Estimated by a model fitted to DFT

formula	method	remark	ideal work of separation [J/m²]
orthorhombic BiVO4 (010) with a Cs2PtCl6 (100) overlayer	surrogate r2SCAN+rVV10	-	0.21
Fm-3m CoSi2(111) on P63/mmc Hf(10-11)	surrogate r2SCAN+rVV10	-	4.1
Pm-3m YbHg(111) on R3m InSe(0001)	surrogate r2SCAN+rVV10	this method failed a lab check: work of separation	0.99
NbP (101) with a Pt2Ge3 (100) overlayer	surrogate r2SCAN+rVV10	-	3.49
interface between Al (111) and MoSi-terminated Mo3Si (001)	surrogate r2SCAN+rVV10	this method has passed no lab check, and failed one on pairs that react	3.16
Cr3C2 (100) with a Ti (10-11) overlayer	surrogate r2SCAN+rVV10	-	5.68
Mo2GaC (10-10) with a TbMg (110) overlayer	surrogate r2SCAN+rVV10	-	2.2
Fd-3m LaMg2(111) on Cmcm YSi(001)	surrogate r2SCAN+rVV10	-	1.73
Au (100) with an A15 W (100) overlayer	surrogate r2SCAN+rVV10	-	4
AgAlTe2 (101) with a Na2Se (110) overlayer	surrogate r2SCAN+rVV10	-	0.62
Mg (10-10) with a NbAs2 (001) overlayer	surrogate r2SCAN+rVV10	-	2.28
I-42d CuAlTe2(110) on C2/m SrBi2O4(100)	surrogate r2SCAN+rVV10	-	0.8
Cr2O3 (01-12) with a Gd2BiO2 (101) overlayer	surrogate r2SCAN+rVV10	this method failed a lab check: work of separation	1.86
TiTe2 (0001) with a Ti (0001) overlayer	surrogate r2SCAN+rVV10	-	2.08
Pd(111) on VSi-ended V3Si(001) (A15 structure)	surrogate r2SCAN+rVV10	this method has passed no lab check, and failed one on pairs that react	4.95
interface between Ce (111) and TiN (001)	surrogate r2SCAN+rVV10	this method has passed no lab check, and failed one on pairs that react	2.2
ScAlN2 (010) [wurtzite (10-10)] with a Nb2GaC (0001) overlayer	surrogate r2SCAN+rVV10	this method failed a lab check: work of separation	2.54
C2/m TaTe2(20-1) on P4/mbm Hf3Si2(110)	surrogate r2SCAN+rVV10	-	2.47
R-3m As(0001) on Fm-3m NdTe(100)	surrogate r2SCAN+rVV10	-	0.75
Li(110) on ZrO2(110) (polar orthorhombic hafnia structure)	surrogate r2SCAN+rVV10	this method failed a lab check: a work of adhesion's change between two substrates	1.53
PdCu3 (110) with a HfGe2 (001) overlayer	surrogate r2SCAN+rVV10	-	2.93
Cs2GeF6 (111) with a MgCl2 (0001) overlayer	surrogate r2SCAN+rVV10	-	0.18
CdCN2 (11-20) with a TiN (100) overlayer	surrogate r2SCAN+rVV10	this method failed a lab check: work of separation	0.93
P-3m1 BaMg2As2(0001) on F-43m GaAs(111)B	surrogate r2SCAN+rVV10	-	1.2